# Properties predicted by machine learning for real and hypothetical materials

[ML-r2SCAN with HSE06 band edges] H-terminated diamond(111) covered by NiSi (remark: this method failed a lab check): n-type SBH = 4.83 eV
[ML-r2SCAN with HSE06 band edges] RhSn2 on O-terminated diamond(001) (remark: this method failed a lab check): n-type SBH = 3.20 eV
[ML-r2SCAN with HSE06 band edges] AlGaN2(0001) covered by ErBi (remark: this method failed a lab check; 4f levels left out): n-type SBH = 1.36 eV
[ML-r2SCAN with HSE06 band edges] ZnTe(110) covered by Zr2Ag (remark: this method failed a lab check): n-type SBH = 0.86 eV
[ML-r2SCAN with HSE06 band edges] SiGe(110) covered by CoSn2 (remark: this method failed a lab check): n-type SBH = 0.76 eV
[ML-r2SCAN with HSE06 band edges] ZnO(0001) covered by RuIr3 (remark: this method failed a lab check): n-type SBH = 1.00 eV
[ML-r2SCAN with HSE06 band edges] TiIr on InAlP2(001) (remark: this method failed a lab check): n-type SBH = 0.96 eV
[ML-r2SCAN with HSE06 band edges] HfOs on GaP(001) (remark: this method failed a lab check): n-type SBH = 0.97 eV